ML estimates for materials that may not exist.

We ran ML-hybrid DFT (HSE06) on C19H13ClO [P21, monoclinic] and found that its high-frequency relative permittivity is 3.1.